Estimated by a model fitted to DFT

We ran estimated r²SCAN+rVV10 on the cubic FeNi3(111)/rhombohedral calcium cyanamide (11-20) interface (remark: this method failed a lab check: work of separation) and found that its work of separation is 0.92 J/m².
When the orthorhombic ScAlN2(010) [wurtzite (10-10)]/trigonal SrZn2P2(0001) interface is calculated with estimated r²SCAN+rVV10, the work of separation is 1.67 J/m².
We ran estimated r²SCAN+rVV10 on Fm-3m PtSn2(111) on P-3m1 BaMg2As2(0001) (remark: this method failed a lab check: work of separation) and found that its work of separation is 1.34 J/m².
When Pm-3m Cu3Au(110) on Fm-3m MgS(100) is calculated with estimated r²SCAN+rVV10 (remark: this method failed a lab check: work of separation), the work of separation is 1.25 J/m².
When the orthorhombic nickel germanide (101)/fcc nickel(111) interface is calculated with estimated r²SCAN+rVV10, the work of separation is 3.77 J/m².
We ran estimated r²SCAN+rVV10 on Fd-3m SrPd2(111) on I4/mcm Nb5Si3(101) and found that its work of separation is 2.62 J/m².
We ran estimated r²SCAN+rVV10 on the cubic trivanadium silicide (100)/cubic beryllium sulfide (100) interface (remark: this method failed a lab check: work of separation) and found that its work of separation is 2.27 J/m².
We ran estimated r²SCAN+rVV10 on the fcc gold(100)/tetragonal Ag2BaGeS4(001) interface (remark: this method failed a lab check: work of separation) and found that its work of separation is 1.07 J/m².
We ran estimated r²SCAN+rVV10 on the rhombohedral ScAlCO(10-11)/cubic zinc selenide (110) interface and found that its work of separation is 0.95 J/m².
When the orthorhombic niobium monoboride (111)/cubic zirconium nitride (100) interface is calculated with estimated r²SCAN+rVV10, the work of separation is 2.84 J/m².
We ran estimated r²SCAN+rVV10 on Fm-3m ThSe(100) on R-3m RbHoS2(0001) (remark: this method failed a lab check: work of separation) and found that its work of separation is 0.15 J/m².
When the cubic gallium arsenide (110)/PbFCl-type lanthanum fluorosulfide (001) interface is calculated with estimated r²SCAN+rVV10, the work of separation is 0.29 J/m².